Within ML-r²SCAN+rVV10, V₂O₂(Po₂O₅)(PoO₃)₂ (P1) is found to have a B_0 of 52 GPa. a (0001)-oriented GaRu₃Ni₄ surface (R3̄m) was studied in ML-RPBE, where its H adsorption energy (RPBE) equals -0.39 eV. The (001) surface of PdO2 (C2/c) (from the bulk band edges) was studied in ML-DFT-HSE06, where its valence band maximum below the vacuum level equals 8.27 eV. Within ML-DFT-r2SCAN, the cadmium selenide (101̄0)/Hf₅Ge₃ interface is found to have an energy per unit interface area of -0.10 J m⁻². Ni₃MoTe₄ (P4̄3m) was studied in ML-DFT-r2SCAN, where its E_form equals -0.15 eV/atom. a (111)-oriented Zr₂Pd₂In surface (P4/mbm) was studied in ML-DFT-r2SCAN, where its γ_surf equals 1.63 J m⁻². Within ML-DFT-r2SCAN, the (01-12) surface of KTi3N4 (R-3m) is found to have a workfunction of 2.44 eV. The (001) surface of Mn3In2BiS2 (Pmmm) was studied in ML-DFT-r2SCAN, where its γ_surf equals 0.30 J m⁻². Within ML-HSE06 with spin–orbit coupling, AlAs0.3125P0.6875/In0.0625Ga0.9375P0.3125Sb0.6875 on In0.1875Ga0.8125P(001) (remark: this method failed a lab check) is found to have an E_c(In₀.₀₆₂₅Ga₀.₉₃₇₅P₀.₃₁₂₅Sb₀.₆₈₇₅) - E_c(AlAs₀.₃₁₂₅P₀.₆₈₇₅) of 0.23 eV. a (0001)-oriented Zr₁₀CuC₂NO₅ surface (R3̄) was studied in ML-DFT-r2SCAN, where its γ_surf equals 1.51 J m⁻². AgMg(110) bonded to polar orthorhombic hafnia-type zirconia(100) was studied in ML-r²SCAN+rVV10 with HSE06 band edges, where its electron Schottky barrier equals 1.00 eV. Within ML-r²SCAN+rVV10, the (012) surface of Sr6Ge5N2 (Pmmn) is found to have a workfunction of 2.93 eV.